Machine-learning estimates, not calculations

formula	case	functional	binding energy (positive if they attract) (Fe_Hf(-1) + N_O(-1) → Fe_Hf–N_O(-2)) [eV]
polar orthorhombic HfO2	Fe on the Hf site next to N in place of one O atom	ML-HSE06	-0.1